crystal	space group	case	functional	remark	result
InAlAs (In content 50%)/InGaAs (In content 87.5%) heterojunction, pseudomorphic on InAs(001)	-	-	ML-HSE06+SOC	this method failed a lab check	conduction band discontinuity ΔE_c (positive if higher in In₀.₈₇₅Ga₀.₁₂₅As) -0.63 eV
a-SiO₂/a-HfO₂ interface with C–Lu oxide interlayer (cation ratio 75:25)	-	-	ML-r2SCAN	a learned potential made the glass; this method failed a lab check; the HfO2 is largely crystalline	V_th shift -0.460 V
SrAl₂SiS₆	C2/c, #15	at 300 K	ML-r2SCAN	-	isotopically pure lattice thermal conductivity 1.19 W m-1 K-1
glassy 39.5In₂O₃–36Ga₂O₃–24.6ZrO₂ (mol%)	-	-	ML-r2SCAN+rVV10	a learned potential made the glass	mass density ρ_m 6.03 g/cc